Estimated by a model fitted to DFT

bcc W(100)/TiSi$_{2}$(010) [Cmcm] interface | surrogate r²SCAN+rVV10 | separation work 5.13 J m⁻²
Ru(0001) on a TiAl-terminated antiperovskite-type Ti$_{3}$AlC(001) substrate | surrogate r²SCAN+rVV10 (remark: this method has passed no lab check, and failed one on pairs that react) | ideal work of separation (W$_{sep}$) 4.38 J m⁻²
cementite-type Cr$_{3}$C(011)/trigonal Sc$_{2}$C(01-11) interface | surrogate r²SCAN+rVV10 | separation work 3.78 J m⁻²
I-42d AgGaS2(101) on P-3m1 MgBr2(0001) | surrogate r²SCAN+rVV10 | separation work 0.19 J m⁻²
Na(110) on a W5Si3-type Mo$_{5}$Si$_{3}$(101) substrate | surrogate r²SCAN+rVV10 (remark: this method has passed no lab check, and failed one on pairs that react) | ideal work of separation (W$_{sep}$) 1.52 J m⁻²
C40 TaGe$_{2}$(0001)/orthorhombic CsO(010) interface | surrogate r²SCAN+rVV10 (remark: this method failed a lab check: work of separation) | separation work 1.09 J m⁻²
P42/nmc HfO2(100) on Cmce P(010) | surrogate r²SCAN+rVV10 | separation work 0.41 J m⁻²
hexagonal Co(10-11)/fcc Pb(100) interface | surrogate r²SCAN+rVV10 | separation work 2.12 J m⁻²